Estimated by a model fitted to DFT

monoclinic HfO2 (space group P21/c), Mg on Hf's site next to P on O's site / ML-estimated HSE06 (remark: shallow levels aren't counted) / transition level ε(+/-) measured from the VBM: 3.2 eV